Values estimated by a neural network for materials that may not exist.

We ran ML-r²SCAN on monoclinic La3Nb2P2C4 [P2/m, monoclinic] and found that its real permittivity ε′ at 633 nm is 7.
We ran ML-r²SCAN on monoclinic Mo2Ga2B7 [C2/m, monoclinic] and found that its real permittivity ε′ at 633 nm is 7.
When cubic TaFe4Pt [F-43m, cubic] is calculated with ML-r²SCAN, the real permittivity ε′ at 633 nm is -2.
We ran ML-r²SCAN on CaYPtGa [Amm2] and found that its real permittivity ε′ at 633 nm is -7.